Formula & Space group & System & Functional & Remark & Transition level above valence band (0/-1) [eV] \\
\hline
Sc2GeSe4 & P31c & Zr_Sc center & ML-HSE & further charges may be stable & 1.17 \\
Sr3In2As4 & C2/c & As_i center & ML-HSE & further charges may be stable & 0.46 \\
Cu2ZnSiSe2S2 & C2 & Ti_Si center & ML-r2SCAN with HSE06 band edges & further charges may be stable & 1.54 \\
gallium antimonide (GaSb) & F-43m & Mg_Ga center & ML-r2SCAN+rVV10 with HSE06 band edges & further charges may be stable & 0.01 \\
PbSi9O20 & I-4 & Zn_O center & ML-r2SCAN with HSE06 band edges & further charges may be stable & 4.31 \\
Ag3NWO3 & R3c & O_i center & ML-r2SCAN with HSE06 band edges & further charges may be stable & 1.20 \\
Ba2SrAs4 & Fdd2 & C_As center & ML-r2SCAN+rVV10 with HSE06 band edges & further charges may be stable & 1.08 \\
ordered ZnTe0.8S0.2 & Imm2 & S_Zn center & ML-DD-RSH-CAM & further charges may be stable & 1.24 \\